Surrogate-model predictions

Compound, Theory, Remark, Work of separation W_sep [J/m²]
AlAs(110) with a Nb5Se4(100) overlayer, ML-estimated r2SCAN+rVV10, this method failed a lab check: work of separation, 0.38
ZnO(11-20) with a LaCuO3(11-20) overlayer, ML-estimated r2SCAN+rVV10, this method failed a lab check: work of separation, 1.38
Au(111) with an Er(0001) overlayer, ML-estimated r2SCAN+rVV10, -, 3.63
ZnAs(010) with a Ga2AsP(112) [zincblende (110)] overlayer, ML-estimated r2SCAN+rVV10, -, 1.2
SrS(100) with a KPrS2(10-14) overlayer, ML-estimated r2SCAN+rVV10, -, 0.87
Fm-3m Li2Se(110) on Fm-3m SrF2(110), ML-estimated r2SCAN+rVV10, -, 0.89
Ta2N(0001) with an YIr2(111) overlayer, ML-estimated r2SCAN+rVV10, -, 4.72
NbAs(103) with a ScGe2(021) overlayer, ML-estimated r2SCAN+rVV10, -, 1.83
P63/mmc ZrNi3(10-10) on Pm-3m LaPd3(100), ML-estimated r2SCAN+rVV10, -, 3.76
PdSi(101) with a BaNbO3(110) overlayer, ML-estimated r2SCAN+rVV10, -, 1.25
SrBi2O4(100) with a BaF2(110) overlayer, ML-estimated r2SCAN+rVV10, -, 0.39
I4/mcm Hf2Si(001) on P-3m1 SrMg2Sb2(10-11), ML-estimated r2SCAN+rVV10, this method failed a lab check: work of separation, 1.6
P63/mmc RhTe(10-11) on Fm-3m MnS(100), ML-estimated r2SCAN+rVV10, this method failed a lab check: work of separation, 1.06
P63/mmc Be(0001) on Fm-3m Co(100), ML-estimated r2SCAN+rVV10, -, 4.52
VTc(100) with a TaN(10-11) [P-62m] overlayer, ML-estimated r2SCAN+rVV10, -, 4.78
Pm-3m ScPt3(110) on P4/mmm Ba2Nb5O9(001), ML-estimated r2SCAN+rVV10, -, 1.94
ZnTe(100) with a HoTl(100) overlayer, ML-estimated r2SCAN+rVV10, this method failed a lab check: work of separation, 2
YbIn(100) with a TbHg(100) overlayer, ML-estimated r2SCAN+rVV10, -, 2.84
TiSi2(010) [Cmcm] with an YSe(100) overlayer, ML-estimated r2SCAN+rVV10, -, 1.96
CuZn(110)/YAlO3(100) stack, ML-estimated r2SCAN+rVV10, this method failed a lab check: a work of adhesion's change between two substrates, 1.11
BaF2(111) with a SrAg5(0001) overlayer, ML-estimated r2SCAN+rVV10, this method failed a lab check: work of separation, 0.56
P63/mcm Ti5Si3(10-10) on Cmcm HfSi2(010), ML-estimated r2SCAN+rVV10, -, 4.4
Pb(111)/Li2O(110) stack, ML-estimated r2SCAN+rVV10, this method failed a lab check: a work of adhesion's change between two substrates, 0.51
LiF(100) with a NdPt2(111) overlayer, ML-estimated r2SCAN+rVV10, this method failed a lab check: work of separation, 0.61
SnF3(111) with a Hf(0001) overlayer, ML-estimated r2SCAN+rVV10, this method failed a lab check: work of separation, 2.38
Ru(0001) with a TaAs(103) overlayer, ML-estimated r2SCAN+rVV10, -, 3.72
MgH2(101) with an YB12(111) overlayer, ML-estimated r2SCAN+rVV10, this method failed a lab check: work of separation, 2.71
PtSn(10-10) with a hexagonal NbN(10-12) overlayer, ML-estimated r2SCAN+rVV10, -, 2.91
P4/mmm CoPt(101) on Cmcm BaPdS2(110), ML-estimated r2SCAN+rVV10, this method failed a lab check: work of separation, 1.44
cubic GeTe(100) with a FeNi3(111) overlayer, ML-estimated r2SCAN+rVV10, this method failed a lab check: work of separation, 2.38
RuP2(101) with an Al(100) overlayer, ML-estimated r2SCAN+rVV10, this method failed a lab check: work of separation, 2.41
I4/mcm Ta5Ge3(110) on Fm-3m ZrO2(110), ML-estimated r2SCAN+rVV10, this method failed a lab check: work of separation, 2.73